Surrogate-model predictions

bixbyite Sc2O3, interstitially diffusing Re with charge +2; ML-r2SCAN; migration barrier: 2.23 eV
ZrO2, interstitial S atom carrying total charge 0, monoclinic; ML-r2SCAN; migration energy: 1.84 eV
ZnO, Ru_int^+2, wurtzite; ML-r2SCAN; migration barrier: 1.46 eV
zinc-blende AlAs, Si on interstitial sites in the +2 charge state; estimated HSE06; kinetic barrier to long-range diffusion: 1.3 eV
GaAs (F-43m), diffusing W interstitials with charge +1, zinc-blende; surrogate r2SCAN; long-range migration barrier: 1.09 eV
GaSb (F-43m), Pt interstitial carrying total charge +2, zinc-blende; ML-r2SCAN; migration enthalpy: 0.77 eV
MgO, Mg-site Cu with an adjacent Mg vacancy with charge -3, rock-salt; surrogate r2SCAN; activation energy for migration: 1.83 eV
ZnS (F-43m), substitutional Sn on the Zn sublattice diffusing with a Zn vacancy in charge state 0, zinc-blende; ML-estimated r2SCAN; rate-limiting migration barrier: 1.63 eV